Estimates from a network trained on simulations for possibly hypothetical materials (not first-principles results).

We ran ML-r²SCAN with HSE06 band edges on Er on Ce's site in Cs2CeUSe6 in Fm-3m (remark: further charges may be stable; 4f levels left out) and found that its acceptor ionization energy (0/1-) is 0.2 eV.

We ran ML-r²SCAN+rVV10 with HSE06 band edges on N on Ge's site in Cd2GeSnP4 in I-4 (remark: further charges may be stable) and found that its acceptor ionization energy (0/1-) is 1.2 eV.

When Sn vacancy in Rb2LiSnGe3 in P-1 is calculated with ML-hybrid DFT (HSE06) (remark: further charges may be stable), the acceptor ionization energy (0/1-) is 0.7 eV.

We ran ML-DD-RSH-CAM on Zr_i in Y2Zr2O7 in No. 12 (remark: further charges may be stable) and found that its acceptor ionization energy (0/1-) is 6.7 eV.

We ran ML-r²SCAN+rVV10 with HSE06 band edges on Al_Ti in TiSnO3 in No. 11 (remark: further charges may be stable) and found that its acceptor ionization energy (0/1-) is 0.6 eV.

We ran ML-hybrid DFT (HSE06) on Li_Zn in Zn3SeS2 in No. 9 (remark: further charges may be stable) and found that its acceptor ionization energy (0/1-) is 0.1 eV.

We ran ML-r²SCAN with HSE06 band edges on N_O in Sr2SiO4 in No. 14 (remark: further charges may be stable) and found that its acceptor ionization energy (0/1-) is 2.8 eV.

We ran ML-DD-RSH-CAM on V_O in CsH2PO4 in No. 14 (remark: further charges may be stable) and found that its acceptor ionization energy (0/1-) is 8.6 eV.

We ran ML-DD-RSH-CAM on Mg_Li in CsNaLiAs in No. 11 (remark: further charges may be stable) and found that its acceptor ionization energy (0/1-) is 1.8 eV.

When Vac_V in V2Se9 in No. 10 is calculated with ML-r²SCAN+rVV10 with HSE06 band edges (remark: further charges may be stable), the acceptor ionization energy (0/1-) is 0.7 eV.

When Mg_N in Sr2GaGeN in No. 11 is calculated with ML-r²SCAN with HSE06 band edges (remark: further charges may be stable), the acceptor ionization energy (0/1-) is 0.3 eV.

We ran ML-r²SCAN+rVV10 with HSE06 band edges on Fe on Sn's site in Ag2BeSnSe4 in I-4 (remark: further charges may be stable) and found that its acceptor ionization energy (0/1-) is 0.5 eV.

When Cu_La in La3CuSiSe7 in No. 173 is calculated with ML-hybrid DFT (HSE06) (remark: further charges may be stable), the acceptor ionization energy (0/1-) is 0.2 eV.

When Mg_Y in Y2Ge2Te5 in No. 164 is calculated with ML-DD-RSH-CAM (remark: further charges may be stable), the acceptor ionization energy (0/1-) is 0.0 eV.

When Fe_Ca in Ca4Sb2O in No. 139 is calculated with ML-DD-RSH-CAM (remark: further charges may be stable), the acceptor ionization energy (0/1-) is 1.6 eV.

When Li on Cd's site in MgCdZn2Te4 in I-42m is calculated with ML-r²SCAN+rVV10 with HSE06 band edges (remark: further charges may be stable), the acceptor ionization energy (0/1-) is 0.1 eV.

When N_Te in Bi2Te3 in No. 166 is calculated with ML-hybrid DFT (HSE06) (remark: further charges may be stable), the acceptor ionization energy (0/1-) is 0.0 eV.

When O vacancy in GaAl2BO6 in C2/m is calculated with ML-r²SCAN with HSE06 band edges (remark: further charges may be stable), the acceptor ionization energy (0/1-) is 5.8 eV.

When Mg_Ga in CuGa3As2Se2 in No. 115 is calculated with ML-r²SCAN with HSE06 band edges (remark: further charges may be stable), the acceptor ionization energy (0/1-) is 0.0 eV.

We ran ML-hybrid DFT (HSE06) on Cu_Mg in Mg2CdZn2Te5 in No. 119 (remark: further charges may be stable) and found that its acceptor ionization energy (0/1-) is 0.4 eV.

We ran ML-r²SCAN+rVV10 with HSE06 band edges on As_Se in AgInTeSe in No. 9 (remark: further charges may be stable) and found that its acceptor ionization energy (0/1-) is 0.3 eV.

We ran ML-DD-RSH-CAM on C_As in BeAs2 in No. 15 (remark: further charges may be stable) and found that its acceptor ionization energy (0/1-) is 0.0 eV.

We ran ML-r²SCAN with HSE06 band edges on Zn_Hf in Ba2HfTiO6 in No. 99 (remark: further charges may be stable) and found that its acceptor ionization energy (0/1-) is 0.6 eV.

We ran ML-DD-RSH-CAM on Ni_Na in Na3Gd(CO3)3 in No. 40 (remark: further charges may be stable) and found that its acceptor ionization energy (0/1-) is 7.7 eV.

We ran ML-r²SCAN with HSE06 band edges on C_N in Sr2VN3 in No. 15 (remark: further charges may be stable) and found that its acceptor ionization energy (0/1-) is 1.0 eV.

When N_S in CuAlSeS in No. 24 is calculated with ML-r²SCAN with HSE06 band edges (remark: further charges may be stable), the acceptor ionization energy (0/1-) is 0.7 eV.

When Zn_In in In2O3 in No. 60 is calculated with ML-r²SCAN with HSE06 band edges (remark: further charges may be stable), the acceptor ionization energy (0/1-) is 1.2 eV.

When B on Ge's site in GeSi3 in R3m is calculated with ML-r²SCAN with HSE06 band edges (remark: further charges may be stable), the acceptor ionization energy (0/1-) is 0.0 eV.

We ran ML-r²SCAN+rVV10 with HSE06 band edges on O_Cl in AcCl3 in No. 176 (remark: further charges may be stable) and found that its acceptor ionization energy (0/1-) is 1.8 eV.

When Se on F's site in KCaF3 in Pnma is calculated with ML-r²SCAN with HSE06 band edges (remark: further charges may be stable), the acceptor ionization energy (0/1-) is 5.1 eV.

When Br_S in BaPd2S4 in No. 11 is calculated with ML-DD-RSH-CAM (remark: further charges may be stable), the acceptor ionization energy (0/1-) is 1.4 eV.